Approximate values from a learned model (not calculations).

Hf2TiSiB in P4/mmm by ML-DFT-r2SCAN => imaginary part of the dielectric constant due to interband transitions at 3 eV 16.8
In2Ga6Al in Cmmm by ML-DFT-r2SCAN => imaginary part of the dielectric constant due to interband transitions at 3 eV 8.6
Pd72PtSi23 in P1 by ML-DFT-r2SCAN => imaginary part of the dielectric constant due to interband transitions at 3 eV 11.5
CrRh2In in Pmma by ML-DFT-r2SCAN => imaginary part of the dielectric constant due to interband transitions at 3 eV 15.7
Sc6ZnSb2 in P-62m by ML-DFT-r2SCAN => imaginary part of the dielectric constant due to interband transitions at 3 eV 10.2
CaTl4Ge2 in C2/m by ML-DFT-r2SCAN => imaginary part of the dielectric constant due to interband transitions at 3 eV 15.4
La3PoO2 in P-3m1 by ML-r2SCAN+rVV10 => imaginary part of the dielectric constant due to interband transitions at 3 eV 4.27
MgAu6Zn6 in Immm by ML-DFT-r2SCAN => imaginary part of the dielectric constant due to interband transitions at 3 eV 8.2
Ni5Al2Sn in I4/mmm by ML-DFT-r2SCAN => imaginary part of the dielectric constant due to interband transitions at 3 eV 8.1
Hf3Au4P3 in Pnma by ML-DFT-r2SCAN => imaginary part of the dielectric constant due to interband transitions at 3 eV 16.9
LaGa7 in Fm-3m by ML-DFT-r2SCAN => imaginary part of the dielectric constant due to interband transitions at 3 eV 9.6
Sc4Pd3Ge in P4/mmm by ML-DFT-r2SCAN => imaginary part of the dielectric constant due to interband transitions at 3 eV 7.22
Zr2Mn4As3PdRu in Pmmn by ML-DFT-r2SCAN => imaginary part of the dielectric constant due to interband transitions at 3 eV 15.1
Sr2CaZn6 in P6/mmm by ML-DFT-r2SCAN => imaginary part of the dielectric constant due to interband transitions at 3 eV 3.38
Na2TbAu2Te4 in C2/m by ML-DFT-r2SCAN => imaginary part of the dielectric constant due to interband transitions at 3 eV 8.5
MgSi2 in P4/mmm by ML-DFT-r2SCAN => imaginary part of the dielectric constant due to interband transitions at 3 eV 19.9